Estimated by a model fitted to DFT

We ran surrogate DFT-HSE06 on a defect pair of a Ga antisite on the Zn site and Al on the In site (GaZn–AlIn) in InGaZnO₄ (space group #10) (ordered alloy) and found that its binding energy (positive if they attract) (Al_In(0) + Ga_Zn(+1) → Al_In–Ga_Zn(+1)) is 0.04 eV. We ran ML-DFT-HSE06 on Fe on Mo's site next to N on S's site in 2H-MoS2 (space group P63/mmc) and found that its binding energy (positive if they attract) (Fe_Mo(0) + N_S(0) → Fe_Mo–N_S(0)) is 0.08 eV. When a defect pair of Na in an interstitial position and Be on the Y site (Naᵢ–Be(Y)) in cubic Y₂O₃ is calculated with ML-DFT-HSE06, the binding energy (positive if they attract) (Be_Y(0) + Na_i(+1) → Be_Y–Na_i(+1)) is 0.8 eV. We ran ML-estimated DFT-HSE06 on a defect pair of a native O interstitial and Br on the O site (Oᵢ–Br(O)) in HfO₂ (space group #29) and found that its binding energy (positive if they attract) (Br_O(+1) + O_i(+2) → Br_O–O_i(+3)) is 0.43 eV.